{"formula": "NiSbSn2", "sg": "P-3m1", "xc": "ML-r²SCAN", "Young's modulus [GPa]": 89}
{"formula": "Dy2MgSiO6", "sg": "P21", "xc": "ML-r2SCAN shifted to the HSE06 gap", "birefringence at 589 nm": 0.03}
{"formula": "MnThU3N8", "sg": "I4mm", "xc": "ML-r2SCAN+rVV10", "estimated least direct gap [eV]": 0.5}
{"formula": "Si16H30N4O2S2", "sg": "P-1", "xc": "ML-r2SCAN+rVV10", "distance to the next conduction band [eV]": 0.2}